Surrogate-model predictions

| Crystal | Functional | Remark | Interfacial work of separation [J/m2] |
|---|---|---|---|
| Co$_{2}$AlSi$_{2}$(11$\bar{2}$0)/InI(001) | ML-estimated r2SCAN+rVV10 | this method failed a lab check: work of separation | 0.81 |
| P-3m1 Li2CeP2(0001) on P63/mmc MoTe2(0001) | ML-estimated r2SCAN+rVV10 | - | 0.37 |
| Ir(001) on MoC(10$\bar{1}$0) | ML-estimated r2SCAN+rVV10 | this method has passed no lab check, and failed one on pairs that react | 5.35 |
| V$_{3}$S(101)/Nb$_{2}$C(100) | ML-estimated r2SCAN+rVV10 | - | 4.27 |